Crystal, Space group, Theory, E_coh (SOC) [eV atom⁻¹]
trigonal BaCa19Ta2Ge6Ir2, P3m1, ML-r2SCAN meta-GGA, 3.4
monoclinic Sn4SbTe2O, P2/m, ML-r²SCAN+rVV10, 3.2
Rb2Pb3Br8, Cm, ML-r²SCAN+rVV10, 2.6
monoclinic Y2KCsSe4, C2, ML-r²SCAN+rVV10, 4.6
monoclinic Ir2LaP2, P21/m, ML-r2SCAN meta-GGA, 5.8
monoclinic Zn4PdNi, C2/m, ML-r2SCAN meta-GGA, 2.7
rhombohedral Rh8Zr3Al, R3m, ML-r2SCAN meta-GGA, 5.9
Nb3SI4Br3, P3m1, ML-r²SCAN+rVV10, 3.9
trigonal Pd2AsTe3, P-3m1, ML-r2SCAN meta-GGA, 3.2
TiW3Ge2Se2, P3m1, ML-r2SCAN meta-GGA, 5.2
hexagonal GaCr3Ge9Te6Se12, P63/mmc, ML-r2SCAN meta-GGA, 3.2
tetragonal CuRuRhNb, I-4m2, ML-r2SCAN meta-GGA, 5.6
tetragonal Pd4SrBa2Ge3, P-4m2, ML-r2SCAN meta-GGA, 4.1
rhombohedral Pt2Nb5MnTa6Li, R3m, ML-r2SCAN meta-GGA, 6.4
orthorhombic Au2Sc7Se2, Imm2, ML-r2SCAN meta-GGA, 4.6
trigonal InHgSeI, P3m1, ML-r²SCAN+rVV10, 2.2